Estimates for ideal, clean interfaces

{"compound": "orthorhombic MgB₄(101)/tetragonal Ca₄As₂O(001)", "method": "estimated r²SCAN+rVV10", "interface separation energy [J m⁻²]": 1.7}
{"compound": "orthorhombic Pd₂B(110)/tetragonal Ti₅Se₄(100)", "method": "estimated r²SCAN+rVV10", "interface separation energy [J m⁻²]": 1.1}